Estimates, from a fitted model

# ML-estimated index of refraction; ML-estimated modulus of elasticity [GPa]; ML-estimated θ_D [K]
Ba0.32Sr0.33Ca0.3325Cd0.0175F2 | 1.45 79 350
K2Mg2Mo3O12 | 1.72 52 320
HgO9Si3Ti | 1.81 150 500
Br4CdH12N2O2 | 1.69 23.6 230
BaHO5PZn | 1.72 90 370
NbAg2O4 | 2.34 49.8 220
As3CsO9Sr | 1.65 71 320
AlI6K2Na | 1.84 13.6 120
Ca3H12In2O12 | 1.66 72 430
Ni2O12Rb2Se3 | 1.68 58 300
F14K5Sb3 | 1.47 30.5 230
AlGe2HO6 | 1.70 128 510
AsCF11Se | 1.38 14.4 170
Mn0.8Sr0.2FeF5 | 1.55 69 370
Al3Br3O13Pb10 | 2.21 47.5 190
Na2W0.98Mo0.02O6H4 | 1.60 38.8 310